Surrogate-model predictions

compound	symmetry	system	functional	remark	result
Ag	-	As_Ag–V_Ag complex, fcc	ML-predicted r2SCAN	-	kinetic barrier to long-range diffusion 0.53 eV
Hf0.5Zr0.5O2 in hafnia's polar orthorhombic form, with Hf and Zr in alternate (001) planes	-	Re substituting for Hf and substitutional Zn on the Zr site on neighbouring sites	ML-estimated HSE06	-	binding energy of the neutral pair 5.08 eV
baddeleyite-type HfO2	-	F replacing an O atom beside a Cd atom occupying a Hf site	ML-estimated HSE06	-	energy released by the reaction Cd_Hf(0) + F_O(+1) → Cd_Hf–F_O(+1) 0.45 eV
wurtzite GaN	-	one Li atom in place of a host Ga atom with Si on the N sublattice as its nearest neighbour	estimated HSE06	-	binding energy (positive if they attract) (Li_Ga(-1) + Si_N(0) → Li_Ga–Si_N(-1)) 1.96 eV
rock-salt MgO	-	Co_i defect paired with P at a site normally held by O at nearest-neighbour distance	estimated HSE06	shallow levels aren't counted	transition level above valence band (0/-1) 5.86 eV
3C-SiC	-	nearest-neighbour pair of the K_i defect and the Si vacancy	ML-estimated HSE06	shallow levels aren't counted	transition level above valence band (0/-1) 1.82 eV
silicon	-	nearest-neighbor pair of interstitial Si and Ag replacing a Si atom	ML-estimated HSE06	shallow levels aren't counted	+1/0 level, VBM-referenced 0.67 eV
zinc-blende SiGe	F-43m	nearest-neighbour pair of an extra O atom between lattice sites and one K atom in an interstitial position, an ordered alloy	ML-HSE06	-	equilibrium binding energy at the valence band's top 0.35 eV